Surrogate-model predictions for known or invented materials (not simulated directly)

Calculations on LaCr4Bi7O24 (C2) with ML-DFT (r2SCAN) yield a polaron mass for electrons of 10.1 m0.